# Values estimated by a neural network (not simulated directly)

Sn16CaBa7P16 (space group I-42m), evaluated at temperature T = 300 K; ML-DFT (r2SCAN); lattice thermal diffusivity: 0.6 mm²/s
TaBa16P7O24N8 (space group Cm), evaluated at temperature T = 300 K; ML-DFT (r2SCAN); lattice thermal diffusivity: 0.4 mm²/s
Bi2La2B6O15 (space group Cmmm), evaluated at temperature T = 300 K; ML-DFT (r2SCAN); lattice thermal diffusivity: 1.2 mm²/s
Cu2Lu2SrSO4 (space group C2/m), evaluated at temperature T = 300 K; ML-DFT (r2SCAN); lattice thermal diffusivity: 1.3 mm²/s
K3GdScFeO6 (space group P-1), at 300 K; ML-DFT (r2SCAN); lattice thermal diffusivity: 1.4 mm²/s
SnY3S6 (space group R-3), evaluated at temperature T = 300 K; ML-DFT (r2SCAN); lattice thermal diffusivity: 1.9 mm²/s
BaLaCuThS5 (space group P212121), at 300 K; ML-r2SCAN+rVV10; lattice thermal diffusivity: 0.9 mm²/s
Mg3Cd13Se14S2 (space group P21/m), at 300 K; ML-DFT (r2SCAN); lattice thermal diffusivity: 1.2 mm²/s
SeFeO3 (space group R-3c), evaluated at temperature T = 300 K; ML-DFT (r2SCAN); lattice thermal diffusivity: 1.5 mm²/s
AlBaGeH (space group P3m1), evaluated at temperature T = 300 K; ML-DFT (r2SCAN); lattice thermal diffusivity: 6 mm²/s
YVGeO5 (space group P-1), at 300 K; ML-r2SCAN+U; lattice thermal diffusivity: 2.2 mm²/s
MgIn2(BO3)2 (space group P-1), at 300 K; ML-DFT (r2SCAN); lattice thermal diffusivity: 1.8 mm²/s
MoTl2O2F4 (space group Ama2), evaluated at temperature T = 300 K; ML-DFT (r2SCAN); lattice thermal diffusivity: 0.28 mm²/s
Y3In6H3C2N10 (space group C2/m), at 300 K; ML-DFT (r2SCAN); lattice thermal diffusivity: 1.7 mm²/s
SbAmO4 (space group P-1), evaluated at temperature T = 300 K; ML-r2SCAN+U; lattice thermal diffusivity: 1.7 mm²/s
Cd2Zn4Ba3P4N2 (space group I4mm), evaluated at temperature T = 300 K; ML-r2SCAN+rVV10; lattice thermal diffusivity: 1.3 mm²/s